{"compound": "Ag5Au", "space_group": "No. 189", "method": "ML-r²SCAN", "plasma energy [eV]": 8.1}
{"compound": "W(110) on ReO3(110) (rhenium trioxide structure)", "method": "ML-r2SCAN+rVV10", "remark": "this method failed a lab check", "reversible work per unit area to separate the interface into two free surfaces [J m-2]": 2.8}